Estimates for ideal, clean interfaces

1. P63/mmc Pt2Si3(0001) on P-3m1 NiTe2(0001): ML-r²SCAN+rVV10 W_sep 1.6 J/m²
2. TiSi2(010) (Cmcm)/RuS2(100): ML-r²SCAN+rVV10 (remark: this method failed a lab check: work of separation) W_sep 2.4 J/m²